Estimates for ideal, clean interfaces

* WN(0001) (P6̄m2)/VB(010) (Cmcm) interface: ML-predicted r2SCAN+rVV10 separation work 6.85 J m-2
* Nb₂Se(001) (C2/m)/Co₂AlSi₂(112̄0) (P3̄m1) interface: ML-predicted r2SCAN+rVV10 separation work 1.66 J m-2